Machine-learning estimates, not calculations

Crystal	Symmetry	Case	Method	Migration barrier [eV]
HfO2	No. 29	W diffusing interstitially, polar orthorhombic, +4 charge state	surrogate HSE06	2.82